Crystal  Symmetry  Case  Method  Remark  Result
Ti6IrSn  R-3  -  ML-r²SCAN  -  L* (CIELAB colour) 79.9
Sn3TeO4I2  Amm2  -  ML-r²SCAN shifted to the HSE06 gap with spin–orbit coupling  -  theoretical maximum power conversion efficiency of a 0.5 μm thick solar cell from direct absorption 15.6 %
FrHClF  Ima2  -  ML-optB86b-vdW  -  magnetic moment 0.000 μB/atom
TlAgPS3  C2/m  -  ML-r²SCAN+rVV10  -  energy offset between the first and second valence bands 0.074 eV
Li4IrO5  P-1  -  ML-r²SCAN  -  largest local spin moment inside an integration sphere 1.08 μB
ZnAu2F8  P21/c  absolute temperature 300 K  ML-r²SCAN  -  90% thermal conductivity accumulation frequency 113 cm⁻¹
WMo2Te6  P-6m2  -  ML-r²SCAN+rVV10 shifted to the HSE06 gap  -  theoretical maximum power conversion efficiency of a 0.5 μm thick solar cell from direct absorption 28.3 %
Sc5TeZn4  P4/mmm  -  ML-r²SCAN  -  product of resistivity and electron mean free path along the least favourable axis 35.0 ×10⁻¹⁶ Ω m²
Fr3NaZn2I8  P-3m1  -  ML-r²SCAN with spin–orbit coupling  -  CB spin-splitting coefficient α 0.0000 eV Å
NaPuBr5  C2/c  -  ML-r²SCAN+U  -  saturation magnetization 0.187 T
MoAuGe2  P4/mmm  -  ML-r²SCAN  -  largest principal plasma frequency 5.36 eV
calcium hexaboride-structured LaB6(111) covered by Sr(111)  -  -  ML-r²SCAN+rVV10  this method failed a lab check  angle of contact 0 degrees
Y12Si5Se28  P1  -  ML-r²SCAN with spin–orbit coupling  -  SOC-corrected r2SCAN band gap 1.69 eV
Ac2SeO6  Fm-3m  -  ML-r²SCAN  -  energy offset between the first and second valence bands 0.000 eV
ordered Ba0.75Ca0.25Br2  R-3m  -  ML-r²SCAN+rVV10  -  electron effective mass along [001] 1.03 m0
Zr3BeAlC4  R3m  -  ML-r²SCAN+rVV10  -  cohesive energy 6.97 eV per atom
BaSc3(CO3)4  C2/m  -  ML-r²SCAN  -  elastic modulus c44 35.4 GPa
C3H7RbN8O4  P-1  -  ML-r²SCAN  -  E_g (r2SCAN, no SOC) 3.12 eV
FePt3Sn4  P-3m1  -  ML-r²SCAN  -  modulus of elasticity 116 GPa
Sm4Ir3Ga  Pnnm  -  ML-r²SCAN  -  real permittivity ε′ at 633 nm 0.9
Mn5Fe  C2/m  -  ML-r²SCAN  -  lowest bare plasma energy over all polarisations 2.57 eV
InxGa1−xAs (x = 0.5)–In0.875Ga0.125As0.5625P0.4375 heterointerface, coherently strained to (001)-oriented GaAs  -  -  ML-HSE06 with spin–orbit coupling  -  estimated band gap E_g of the first layer 0.77 eV
In(BH3)3F3  P-1  -  ML-r²SCAN+rVV10 shifted to the HSE06 gap  -  direct absorption coefficient at 589 nm 0.0 per μm
LaAu3Te3  R-3  -  ML-r²SCAN  -  T_D 141 K